W₆B₄C (No. 55)
functional: ML-r2SCAN, quasi-harmonic to first order
average linear CTE at 300 K (r2SCAN): 5.1 ppm/°C

Sb (0001)/PbF₂ (111) interface
functional: ML-r2SCAN+rVV10 with HSE06 band edges
electron Schottky barrier: 2.49 eV